Machine-learning estimates for possibly hypothetical materials

Compound; Space group; System; Functional; Result
BaMgSi (001) surface; #62; from the bulk band edges; ML-DFT-HSE06; ionization energy 1.84 eV
AlDy4S2; #63; neutral sulfur vacancy defect, S-rich conditions; ML-r2SCAN+rVV10; formation energy 5.06 eV